Calculated results with some random noise added

| crystal | symmetry | case | functional | remark | result |
|---|---|---|---|---|---|
| 4H-silicon carbide | P6<sub>3</sub>mc | Ga atom occupying a Si lattice site complexed with a Ga atom occupying a Si lattice site | approximate HSE06 | - | binding energy (positive if they attract) (Ga_Si(-1) + Ga_Si(0) → Ga_Si–Ga_Si(-1)) 0 eV |
| ordered Hf<sub>0.5</sub>Zr<sub>0.5</sub>O<sub>2</sub> | Pc | N atom occupying an O lattice site complexed with a W atom occupying a Hf lattice site, ordered arrangement of the alloy atoms | approximate HSE06 | N_O–W_Hf(+5) may not be converged; a level of N_O–W_Hf may be missing | binding energy (positive if they attract) (N_O(+3) + W_Hf(+2) → N_O–W_Hf(+5)) -0.41 eV |
| hafnium oxide | Pca2<sub>1</sub> | La atom occupying a Hf lattice site complexed with an Y atom occupying a Hf lattice site | approximate HSE06 | the host may rearrange around La_Hf–Y_Hf(+1); the host may rearrange around La_Hf(+1) | binding energy (positive if they attract) (La_Hf(+1) + Y_Hf(0) → La_Hf–Y_Hf(+1)) 0.93 eV |